Estimates, from a fitted model

Columns: ML-estimated lattice constant [Å]; ML-estimated formation enthalpy [eV/atom]; ML-estimated melting point T_m [K]; ML-estimated volume per atom [Å³ per atom]; ML-estimated polycrystalline bulk modulus [gigapascals]
Sc2Rh5GeSi2 (space group No. 127): 8.62 -1.06 1981 14.66 199
AgAs12P4S12Cl (space group No. 159): 11.81 -0.18 629 26.9 15.3
HfHg3 (space group No. 221): 4.268 -0.14 1150 20.6 95
NaAgF6 (space group No. 225): 6.93 -1.40 520 13.64 22.5
Ag(V3S4)2 (space group No. 148): 8.10 -1.02 1598 16.52 88
HfNbHoTa (space group No. 229): 3.621 -0.04 1872 21.8 97
BaAu4Cd2 (space group No. 139): 7.78 -0.43 1156 21.7 74
GdNi2O (space group No. 225): 4.954 -1.40 1708 13.50 134
SnIr2 (space group P63/mmc): 4.657 -0.12 1726 15.77 237
Mg3Fe2Ge3O12 (space group No. 230): 11.22 -2.29 1709 10.46 157
AgHI2F12 (space group No. 140): 9.37 -1.40 354 14.88 15.5
TmPS4 (space group No. 142): 10.53 -1.18 1266 22.4 47.8
YNiAl4Ge1.5Cu0.5 (space group R-3m): 4.143 -0.56 1341 17.44 96
SSeSi (space group P63/mmc): 5.586 -0.71 897 26.5 13.9
BaNi1.26Co0.74As2 (space group No. 139): 4.054 -0.69 1396 20.1 66
SrTa4 (space group No. 139): 4.805 0.14 2065 22.0 100